| Crystal | Space group | System | Theory | Formation energy [eV] |
|---|---|---|---|---|
| melilite-type CoBa2Ge2O7 | - | neutral cobalt vacancy, Co-rich conditions | ML-r2SCAN+U | 4.53 |
| hexagonal SiP2O7 | P6_3/m, hexagonal | neutral phosphorus vacancy, P-rich conditions | ML-DFT (r2SCAN) | 12.70 |
| tetragonal GaCuC2 | I-42d, tetragonal | neutral copper vacancy, Cu-rich conditions | ML-r2SCAN+rVV10 | 0.51 |
| orthorhombic CrO3 | Pbcm, orthorhombic | neutral oxygen vacancy, O-rich conditions | ML-DFT (r2SCAN) | 1.56 |
| trigonal Ga8Cu3Si3Ni5Ag2 | P-3m1, trigonal | neutral copper vacancy, Cu-rich conditions | ML-DFT (r2SCAN) | 0.11 |
| tetragonal Ir4Ga3 | I4/mmm, tetragonal | neutral iridium vacancy, Ir-rich conditions | ML-DFT (r2SCAN) | 0.25 |
| monoclinic Ag2BrClF | C2/m, monoclinic | neutral silver vacancy, Ag-rich conditions | ML-r2SCAN+rVV10 | 1.26 |
| trigonal Ga2Cr3TiC2 | P3m1, trigonal | neutral carbon vacancy, C-rich conditions | ML-DFT (r2SCAN) | 1.51 |
| orthorhombic ZnAg2GeSe4 | Pmn2_1, orthorhombic | neutral germanium vacancy, Ge-rich conditions | ML-DFT (r2SCAN) | 2.98 |
| cubic TaScRa2O6 | Fm-3m, cubic | neutral oxygen vacancy, O-rich conditions | ML-DFT (r2SCAN) | 7.00 |
| monoclinic Ir3NiGe4 | Pm, monoclinic | neutral iridium vacancy, Ir-rich conditions | ML-DFT (r2SCAN) | 1.23 |
| monoclinic CoLa3C4 | C2/m, monoclinic | neutral lanthanum vacancy, La-rich conditions | ML-DFT (r2SCAN) | 3.00 |